These calculated values have been blurred a little, so none is exact.

In approximate DFT-HSE06, the association energy for Fermi energy at the conduction band edge (energy released on pairing) associated with aluminum replacing zirconium next to titanium replacing hafnium in HfO₄Zr (Pc, long-range-ordered alloy) is -0.17 eV.
For hafnium replacing aluminum next to oxygen replacing nitrogen in wurtzite AlN (P6₃mc), the approximate PBE0 association energy for (Hf_Al-O_N)⁻ from Hf_Al⁰ + O_N⁻ (energy released on pairing) is 1.63 eV.
This section concerns a phosphorus substitutional next to a zinc substitutional in diamond cubic Si, whose association energy for (P_Si-Zn_Si)⁰ from P_Si⁺ + Zn_Si⁻ (energy released on pairing) in approximate DFT-r2SCAN is about 1.13 eV.
For the association energy for (Ga_Al-S_N)⁻ from Ga_Al⁰ + S_N⁰ + e⁻ (energy released on pairing) of gallium replacing aluminum next to sulfur replacing nitrogen in wurtzite AlN (P6₃mc), approximate DFT-HSE06 yields about 0.68 eV.
The approximate PBE0 association energy for (Ta_Hf-Oᵢ)⁻ from Ta_Hf⁺ + Oᵢ²⁻ (energy released on pairing) for Ta on Hf's site next to interstitial O in HfZrO4 (Pc, an ordered alloy) is about 0.73 eV.
In this work, the association energy for Fermi energy at the conduction band edge (energy released on pairing) for oxygen replacing nitrogen next to silicon on the nitrogen site in β-N₄Si₃ (P6₃/m) (remark: some electrons of O_N–Si_N(-4) may be the host's own; O_N–Si_N(-4) may not be converged; the host may rearrange around O_N(-3); some electrons of O_N(-3) may be the host's own) at the approximate DFT-HSE06 level is about 0.27 eV.
Evaluating the association energy for (F_O-W_Hf)²⁺ from F_O⁺ + W_Hf⁺ (energy released on pairing) for fluorine replacing oxygen next to tungsten replacing hafnium in HfO₄Zr (Pc, long-range-ordered alloy) with approximate DFT-HSE06 gives -0.4 eV.
In approximate DFT-HSE06, the association energy for (Li_Al-O_N)⁻ from Li_Al²⁻ + O_N⁺ (energy released on pairing) associated with lithium replacing aluminum next to oxygen replacing nitrogen in wurtzite AlN (P6₃mc) is about 2.39 eV.
The approximate PBE0 number for the association energy for (F_O-La_Al)²⁺ from F_O⁺ + La_Al⁺ (energy released on pairing) of fluorine replacing oxygen next to lanthanum replacing aluminum in alpha-Al₂O₃ (R3̄c) is about 0.05 eV.
Method: approximate DFT-HSE06; property: association energy for Fermi energy at the conduction band edge (energy released on pairing); structure: N on O's site next to a vacancy of Mg in MgO (Fm-3m) (remark: N_O–v_Mg can rearrange into a lower defect); value: about -1.11 eV.
Approximate DFT-HSE06 predicts the association energy for (C_O-Sr_Hf)²⁻ from C_O⁰ + Sr_Hf²⁻ (energy released on pairing) for carbon replacing oxygen next to strontium replacing hafnium in ferroelectric orthorhombic HfO₂ to be about 0.38 eV.
Evaluating the association energy for (C_Si-S_C)⁺ from C_Si⁰ + S_C⁺ (energy released on pairing) for carbon on the silicon site next to sulfur replacing carbon in 4H-CSi (remark: C_Si–S_C can rearrange into a lower defect) with approximate DFT-r2SCAN gives 1.58 eV.
